formula, space group, method, elastic stiffness C66 [GPa]
BiTaO4, "P21/c, monoclinic", ML-DFT (r2SCAN), 77
KHV2O6, "P21/c, monoclinic", ML-DFT (r2SCAN), 14
Hf2Si3Se, "Cmcm, orthorhombic", ML-r2SCAN+rVV10, 95
Sc3Ge4Rh2AuS, "P21, monoclinic", ML-DFT (r2SCAN), 53
Ba2CoTaO6, "I4/mmm, tetragonal", ML-r2SCAN+U, 97
Hf4RhGa, I422, ML-DFT (r2SCAN), 42
ordered La3NSe1.5S0.5, "C2/m, monoclinic", ML-DFT (r2SCAN), 43
Sr3PuSc2O8, "P4mm, tetragonal", ML-r2SCAN+U, 72
Y4Sc4SnBiTe3S2, "P2/m, monoclinic", ML-r2SCAN+rVV10, 48
perovskite SmVO3, -, ML-r2SCAN+U, 104
Nd3MgO, P4/mmm, ML-DFT (r2SCAN), 39
BaLa2S4, "Pnma, orthorhombic", ML-r2SCAN+rVV10, 29